Machine-learning estimates, not calculations

At the ML-HSE06 level, one C atom in an interstitial position adjacent to the Si monovacancy in α-quartz SiO2 (remark: shallow levels aren't counted) shows a -2/-3 thermodynamic level (from VBM) of 7 eV.
At the surrogate HSE06 level, substitutional Lu on the Hf sublattice paired with a Mg atom occupying a Hf site in m-HfO2 (remark: shallow levels aren't counted) shows a position of the 0/-1 level above the VBM of 0.94 eV.
According to estimated HSE06, the W-on-Hf substitution with the In-on-Zr substitution as its nearest neighbour in HfZrO4 [Pc] (an ordered alloy) (remark: shallow levels aren't counted) has a -4/-5 ionization level above the VBM of 5.43 eV.
According to surrogate HSE06, Ba at a site normally held by Si and H substituting for Si side by side in beta-SiC (remark: shallow levels aren't counted) has a thermodynamic -1/-2 level above the valence band of 1.77 eV.